| formula | theory | interfacial energy [J/m^2] |
|---|---|---|
| AlP(110) contacted by PtSi | ML-r2SCAN meta-GGA | 0.8 |
| GaN(000-1) contacted by Hf2Au | ML-r2SCAN meta-GGA | -0.3 |
| Pd3Pb on diamond(111) | ML-r2SCAN meta-GGA | 4.1 |
| diamond(001) contacted by Lu3Si5 | ML-r2SCAN meta-GGA | 3.6 |